Machine-learning estimates, not calculations

formula, symmetry, case, method, remark, result
o-HfO2, Pca21, Li substituting for Hf with a single O interstitial as its nearest neighbour, estimated HSE06, shallow levels aren't counted, position of the 0/-1 level above the VBM 1.37 eV
diamond cubic Si, Fd-3m, one Ge atom in place of a host Si atom and Ba substituting for Si on neighbouring sites, ML-HSE06, -, binding energy (positive if they attract) (Fermi level at mid-gap) 0.36 eV
zinc-blende AlAs, -, Mo_Al-V_Al complex, ML-estimated HSE06, -, binding energy for E_F pinned at the conduction band's bottom 0.18 eV
HfZrO4, Pc, "In on Zr's site next to Mg on Hf's site, an ordered alloy", estimated HSE06, -, binding energy (positive if they attract) (between neutral defects) 0.99 eV